Surrogate-model predictions

{"compound": "baddeleyite (ZrO2)", "system": "Mo on the Zr site paired with Ti in place of one Zr atom", "method": "surrogate HSE06", "remark": "shallow levels aren't counted", "0/-1 level, VBM-referenced [eV]": 3.71}
{"compound": "wurtzite ZnO", "system": "F on O's site next to P on Zn's site", "method": "surrogate HSE06", "remark": "shallow levels aren't counted", "transition level above valence band (+4/+2) [eV]": 1.18}
{"compound": "C", "space_group": "Fd-3m", "system": "1NN complex of a single N atom replacing C with one Co atom in an interstitial position", "method": "ML-predicted HSE06", "remark": "shallow levels aren't counted", "+2/+1 charge-state transition energy above the VBM [eV]": 1.04}
{"compound": "α-SnO", "system": "one N atom in an interstitial position paired with F substituting for O at nearest-neighbour distance", "method": "estimated HSE06", "remark": "shallow levels aren't counted", "+2/0 level, VBM-referenced [eV]": 0.02}